These calculated values have been blurred a little, so none is exact

At the approximate HSE06 level, a nearest-neighbor pair of a Zr_Hf substitution and La at a Hf site in polar orthorhombic HfO2 (remark: the host may rearrange around La_Hf–Zr_Hf(+1); the host may rearrange around La_Hf(+1)) shows a charge-conserving binding energy for La_Hf(+1) + Zr_Hf(0) → La_Hf–Zr_Hf(+1) of -0.08 eV. At the approximate HSE06 level, a single C interstitial with one Mg atom in place of a host Si atom as its nearest neighbour in 4H-SiC (remark: Mg_Si–C_i can rearrange into a lower defect) shows a 0/-1 level relative to the VBM of 2.02 eV.